Values estimated by a neural network

When the (121) surface of PrAgAl2 in P42/m is calculated with ML-RPBE, the *CH3 adsorption energy ΔE from RPBE is 0.43 eV.

We ran ML-r²SCAN on Ta3Al2N(110) surface in P4132 and found that its energy of hydrogen adsorption with the regularized-restored SCAN (r²SCAN) functional is -1.32 eV.

We ran ML-RPBE on Ti2TaIn(001) surface in P4/mmm and found that its RPBE-calculated nitrogen adsorption energy ΔE_N* is -2.92 eV.

When Sc2SbS(10-10) surface in P63/mmc is calculated with an ML model of the study of adsorption in HSE06+D4 (starting from r²SCAN's structures), the nitrogen adsorption energy E_ads at the HSE06-D4 level is -0.48 eV.

We ran ML-r²SCAN on InGa5Sn(103) surface in P4/mmm and found that its r²SCAN adsorption energy of CH3 is 0.85 eV.

We ran an ML model of the study of adsorption in HSE06 (starting from r²SCAN's structures) on Pd6S(0001) surface in P-31c and found that its DFT-HSE06 adsorption energy of atomic sulfur is -1.70 eV.

When the (001) surface of Sc9Mg5Ni4 in P4/mmm is calculated with an ML model of the study of adsorption in HSE06+D4 (starting from r²SCAN's structures), the energy of adsorption of OH from the D4-corrected HSE06 hybrid functional is -2.04 eV.

We ran an ML model of the study of adsorption in HSE06 (starting from r²SCAN's structures) on W5C2(131) surface in C2/c and found that its DFT-HSE06 adsorption energy of atomic chlorine is -2.00 eV.

We ran an ML model of the study of adsorption in HSE06 (starting from r²SCAN's structures) on Sc7AuS12(10-14) surface in R-3 and found that its DFT-HSE06 adsorption energy of atomic oxygen is 1.26 eV.

When Nb3S(110) surface in Pm-3n is calculated with ML-r²SCAN, the energy of hydrogen adsorption with the regularized-restored SCAN (r²SCAN) functional is -0.93 eV.

We ran ML-RPBE on La12Sc4TePd4S3(102) surface in P4mm and found that its RPBE-calculated nitrogen adsorption energy ΔE_N* is -2.78 eV.

When the (10-11) surface of AlSbCd3 in P-31m is calculated with ML-BEEF-vdW, on RPBE's structures, the BEEF-vdW-computed energy of adsorption for OH is -0.75 eV.

When LuMnCu4(110) surface in F-43m is calculated with ML-r²SCAN, the energy of oxygen adsorption with the regularized-restored SCAN (r²SCAN) functional is -2.12 eV.

We ran ML-r²SCAN on the (100) surface of Pb2LaTcO6 in Fm-3m and found that its r²SCAN adsorption energy of OOH is 3.03 eV.

When Zr4MnCu(100) surface in P4/mcc is calculated with an ML model of the study of adsorption in HSE06+D4 (starting from r²SCAN+rVV10's structures), the energy of adsorption of CO from the D4-corrected HSE06 hybrid functional is -3.28 eV.

When SbTe(0001) surface in P-3m1 is calculated with ML-RPBE, the RPBE-calculated oxygen adsorption energy ΔE_O* is 1.95 eV.